| Formula | Space group | System | Method | Remark | Result |
|---|---|---|---|---|---|
| tetragonal HgLa2C2 | #139 | - | ML-DFT (PBEsol) | - | E_f -0.23 eV per atom |
| HfSiS (001)/ferroelectric orthorhombic ZrO2 (110), fit 2 | - | - | ML-r²SCAN+rVV10 with HSE06 band edges | this method failed a lab check | n-type Schottky barrier 2.78 eV |
| monoclinic TaGaI6 | #15 | (001) surface plane | ML-r²SCAN+rVV10 | - | E_surf 0.15 J/m2 |
| orthorhombic RhTa4C2 | #63 | - | ML-DFT (r2SCAN) | - | shear modulus 120 GPa |
| hexagonal Sn3Zr5 | #193 | - | ML-r²SCAN+rVV10, quasi-harmonic to first order | - | r²SCAN orientation-averaged coefficient of linear thermal expansion at 300 K 7.8 ×10⁻⁶ K⁻¹ |
| GaAs0.25P0.75/Al0.3125Ga0.6875P heterojunction on a (001) GaAs substrate | - | - | ML-HSE06 + SOC | this method failed a lab check | valence band lineup (GaAs0.25P0.75 measured from Al0.3125Ga0.6875P) 0.27 eV |
| P4mm BaTiO3(110) on P63/mcm Hf5Si3(10-10) | - | - | ML-r²SCAN+rVV10 | this method failed a lab check | interfacial work of separation 2.76 J/m2 |
| monoclinic AlK3Se3 | #14 | - | ML-r²SCAN+rVV10 | - | mean κ_lat at 300 K with no phonon–isotope scattering (r2SCAN phonon BTE) 0.46 W/m·K |
| Nb (110) coating on HfGeO4 (001) (scheelite type) | - | - | ML-r²SCAN+rVV10 | this method failed a lab check | interfacial work of separation 2.74 J/m2 |
| KCdCl2F | P4/mmm | - | ML-r²SCAN+rVV10 | - | hole eff. mass 1.02 m0 |
| orthorhombic GaCoLu | #62 | - | ML-DFT (r2SCAN) | - | bulk modulus 95 GPa |
| Co (10-10)–1L PtSe2 interface | - | - | ML-r²SCAN+rVV10 with HSE06 band edges | this method failed a lab check | n-type Schottky barrier 1.10 eV |
| β-Al0.75Ga1.25O3/β-Al1.25In0.25Ga0.5O3 on β-Al0.5In0.25Ga1.25O3(−201) | - | - | an ML model of a dielectric-dependent hybrid + SOC | this method failed a lab check | conduction band lineup (β-Al1.25In0.25Ga0.5O3 measured from β-Al0.75Ga1.25O3) 0.22 eV |
| Te63Hf21Ga16 glass | - | - | ML-r²SCAN+rVV10 | a learned potential made the glass | Young's modulus 31.4 GPa |
| I41md NbAs(001) on P63/m Ba4Ta2O9(0001), fit 2 | - | - | ML-r²SCAN+rVV10 | this method failed a lab check | interfacial work of separation 0.65 J/m2 |
| Fm-3m Na2S(111) on P-3m1 CaMg2N2(10-11) | - | - | ML-r²SCAN+rVV10 with HSE06 band edges | - | valence band lineup (Na2S measured from CaMg2N2) -1.73 eV |
| TlHP2O7 | P21/c | - | ML-DFT (r2SCAN) | - | estimated band gap 2.76 eV |
| InAlTeS2 | Cc | - | ML-DD-RSH-CAM with spin-orbit coupling | - | estimated band gap 2.80 eV |
| Ti6HfN | P-31c | - | ML-DFT (r2SCAN) | - | plasma frequency ω_p 1.80 eV |
| Ge0.90625Sn0.09375/GaAs0.4375P0.5625 heterojunction on a (001) Si0.125Ge0.875 substrate | - | - | ML-HSE06 + SOC | this method failed a lab check | valence band lineup (Ge0.90625Sn0.09375 measured from GaAs0.4375P0.5625) 0.93 eV |
| triclinic Fe2As2O7 | #2 | (001) surface plane, from the bulk band edges | ML-hybrid DFT (HSE06) | - | ionization energy 6.15 eV |
| Co3Au on amorphous ZrO2 | - | - | ML-DFT (r2SCAN) | a learned potential made the glass; this method failed a lab check | metal gate effective work function 4.48 eV |
| orthorhombic Cr7AgN16 | #38 | (001) surface plane | ML-DFT (r2SCAN) | - | E_surf 0.90 J/m2 |
| monoclinic Rh2CuO6 | #14 | - | ML-r²SCAN, quasi-harmonic to first order | - | r²SCAN orientation-averaged coefficient of linear thermal expansion at 300 K 7.1 ×10⁻⁶ K⁻¹ |